Learned estimates of DFT results for known or invented materials (not simulated directly).

Q: What does ML-r²SCAN give for triclinic TmMoO4Cl (space group No. 2) (for T = 300 K)?
A: The tunnelling percent of conductivity is 11.5.

Task: estimate the ML-r²SCAN result for triclinic Lu2Sc2Te3Se2S2 (space group No. 2) (for T = 300 K).
Answer: tunnelling percent of conductivity 6.4

Q: What does ML-r2SCAN+U give for triclinic manganous sulfite (space group No. 2) (for T = 300 K)?
A: The tunnelling percent of conductivity is 22.5.

Task: estimate the ML-r²SCAN result for orthorhombic La2OS2 (space group No. 36) (for T = 300 K).
Answer: tunnelling percent of conductivity 9.0

Task: estimate the ML-r²SCAN result for monoclinic RbSrScTiW2O11 (space group No. 15) (for T = 300 K).
Answer: tunnelling percent of conductivity 22.2

Task: estimate the ML-r²SCAN result for trigonal MgPdF6 (space group No. 163) (for T = 300 K).
Answer: tunnelling percent of conductivity 4.8

Q: What does ML-r²SCAN give for Ba2YFeO6 (space group R-3) (at 300 K)?
A: The tunnelling percent of conductivity is 8.2.

Q: What does ML-r2SCAN+U give for tetragonal CoFe2F8 (space group No. 121) (for T = 300 K)?
A: The tunnelling percent of conductivity is 15.8.

Task: estimate the ML-r2SCAN+U result for monoclinic CrLuF6 (space group No. 6) (for T = 300 K).
Answer: tunnelling percent of conductivity 9.8

Task: estimate the ML-r²SCAN result for monoclinic Al2Zn3Cd2Se4S4 (space group No. 4) (for T = 300 K).
Answer: tunnelling percent of conductivity 2.2

Q: What does ML-r²SCAN give for triclinic AlCl3O9 (space group No. 2) (for T = 300 K)?
A: The tunnelling percent of conductivity is 16.2.

Q: What does ML-r²SCAN give for rhombohedral octalithium stannate (space group No. 148) (for T = 300 K)?
A: The tunnelling percent of conductivity is 15.5.

Q: What does ML-r2SCAN+rVV10 give for tetragonal CuB2P5 (space group No. 121) (for T = 300 K)?
A: The tunnelling percent of conductivity is 0.6.

Task: estimate the ML-r2SCAN+U result for monoclinic Y9HfMn2O18 (space group No. 6) (for T = 300 K).
Answer: tunnelling percent of conductivity 14.3

Task: estimate the ML-r2SCAN+rVV10 result for triclinic Ba2CaSc4GeSe2S10 (space group No. 2) (for T = 300 K).
Answer: tunnelling percent of conductivity 20.5

Q: What does ML-r²SCAN give for monoclinic Ti2SnO6 (space group No. 14) (for T = 300 K)?
A: The tunnelling percent of conductivity is 12.1.

Q: What does ML-r²SCAN give for orthorhombic dicalcium germanate (space group No. 70) (for T = 300 K)?
A: The tunnelling percent of conductivity is 6.6.

Task: estimate the ML-r2SCAN+rVV10 result for tetragonal Ag2CdPbS4 (space group No. 121) (for T = 300 K).
Answer: tunnelling percent of conductivity 16.7

Task: estimate the ML-r2SCAN+rVV10 result for monoclinic GeSeS (space group No. 14) (for T = 300 K).
Answer: tunnelling percent of conductivity 3.1

Task: estimate the ML-r²SCAN result for triclinic Na2FeOF6 (space group No. 2) (for T = 300 K).
Answer: tunnelling percent of conductivity 29.1

Q: What does ML-r²SCAN give for monoclinic NdGaSiGeO7 (space group No. 14) (for T = 300 K)?
A: The tunnelling percent of conductivity is 9.4.

Task: estimate the ML-r²SCAN result for CaGeOSe2 (space group P212121) (at 300 K).
Answer: tunnelling percent of conductivity 18.2

Task: estimate the ML-r²SCAN result for tetragonal Ca2OSe (space group No. 122) (for T = 300 K).
Answer: tunnelling percent of conductivity 3.7

Q: What does ML-r2SCAN+U give for orthorhombic CoSc2O4 (space group No. 74) (for T = 300 K)?
A: The tunnelling percent of conductivity is 3.5.

Q: What does ML-r²SCAN give for tetragonal BaBeZn2F8 (space group No. 82) (for T = 300 K)?
A: The tunnelling percent of conductivity is 40.6.

Q: What does ML-r2SCAN+U give for monoclinic Ca3V2Si4O14 (space group No. 15) (for T = 300 K)?
A: The tunnelling percent of conductivity is 20.7.

Q: What does ML-r2SCAN+U give for trigonal BaFeRhO6 (space group No. 149) (for T = 300 K)?
A: The tunnelling percent of conductivity is 3.4.

Q: What does ML-r2SCAN+rVV10 give for orthorhombic BaY2Se4 (space group No. 62) (for T = 300 K)?
A: The tunnelling percent of conductivity is 7.5.

Task: estimate the ML-r2SCAN+U result for triclinic NaYSn4Bi2O12 (space group No. 1) (for T = 300 K).
Answer: tunnelling percent of conductivity 29.7

Task: estimate the ML-r²SCAN result for orthorhombic NaP3O8 (space group No. 72) (for T = 300 K).
Answer: tunnelling percent of conductivity 16.0

Task: estimate the ML-r²SCAN result for triclinic CdBiO(PO4) (space group No. 2) (for T = 300 K).
Answer: tunnelling percent of conductivity 11.1

Q: What does ML-r²SCAN give for BaMgHf2N4 (space group P4mm) (at 300 K)?
A: The tunnelling percent of conductivity is 3.6.